Approximate values from a learned model (not first-principles results).

Within ML-r2SCAN with hybrid band edges, a-Ti$_{0.6}$Hf$_{0.4}$O$_{2}$ on InAlAs$_{2}$ (remark: a learned potential made the glass; this method failed a lab check) is found to have a conduction band offset ΔE$_{c}$ (positive if lower in InAlAs$_{2}$) of 0.73 eV.

a-Zr$_{0.6}$Al$_{0.4}$O$_{1.8}$ on single-layer WS$_{2}$ was studied in ML-r2SCAN with hybrid band edges (remark: a learned potential made the glass; this method failed a lab check), where its conduction band offset ΔE$_{c}$ (positive if lower in WS$_{2}$) equals 1.64 eV.

Within ML-r2SCAN with hybrid band edges, a-Ta$_{0.8}$Si$_{0.2}$O$_{1.46}$N$_{0.63}$ on SiGe (remark: a learned potential made the glass; this method failed a lab check) is found to have a conduction band offset ΔE$_{c}$ (positive if lower in SiGe) of 0.70 eV.

a-Ca$_{0.7}$Sr$_{0.3}$F$_{2}$ on 4H-SiC was studied in ML-r2SCAN with hybrid band edges (remark: a learned potential made the glass; this method failed a lab check), where its conduction band offset ΔE$_{c}$ (positive if lower in 4H-SiC) equals 0.58 eV.

a-Y$_{2}$Zr$_{2}$O$_{7}$ on SiGe$_{3}$ was studied in ML-r2SCAN with hybrid band edges (remark: a learned potential made the glass; this method failed a lab check), where its conduction band offset ΔE$_{c}$ (positive if lower in SiGe$_{3}$) equals 2.13 eV.

Within ML-r2SCAN with hybrid band edges, a-Y$_{0.8}$Si$_{0.2}$O$_{1.6}$ on GaP (remark: a learned potential made the glass; this method failed a lab check) is found to have a conduction band offset ΔE$_{c}$ (positive if lower in GaP) of 1.61 eV.

a-Dy$_{0.8}$Si$_{0.2}$O$_{1.6}$ on Ga$_{2}$AsSb was studied in ML-r2SCAN with hybrid band edges (remark: a learned potential made the glass; this method failed a lab check; 4f levels left out), where its conduction band offset ΔE$_{c}$ (positive if lower in Ga$_{2}$AsSb) equals 2.65 eV.

a-Sc$_{0.7}$Ga$_{0.3}$O$_{0.91}$N$_{0.39}$ on 4H-SiC was studied in ML-r2SCAN with hybrid band edges (remark: a learned potential made the glass; this method failed a lab check), where its conduction band offset ΔE$_{c}$ (positive if lower in 4H-SiC) equals 0.04 eV.

Within ML-r2SCAN with hybrid band edges, a-TmSe1.09N0.27 in contact with 4H-SiC (remark: a learned potential made the glass; this method failed a lab check; 4f levels left out) is found to have a conduction band offset ΔE$_{c}$ (positive if lower in 4H-SiC) of -0.06 eV.

a-Hf$_{0.7}$Nb$_{0.3}$O$_{1.84}$N$_{0.2}$ on SiGe was studied in ML-r2SCAN with hybrid band edges (remark: a learned potential made the glass; this method failed a lab check), where its conduction band offset ΔE$_{c}$ (positive if lower in SiGe) equals 0.95 eV.

a-Al$_{0.9}$Si$_{0.1}$O$_{1.55}$ on single-layer WSe$_{2}$ was studied in ML-r2SCAN with hybrid band edges (remark: a learned potential made the glass; this method failed a lab check), where its conduction band offset ΔE$_{c}$ (positive if lower in WSe$_{2}$) equals 1.37 eV.

Within ML-r2SCAN with hybrid band edges, a-Lu$_{2}$O$_{3}$ on single-layer WS$_{2}$ (remark: a learned potential made the glass; this method failed a lab check) is found to have a conduction band offset ΔE$_{c}$ (positive if lower in WS$_{2}$) of 2.80 eV.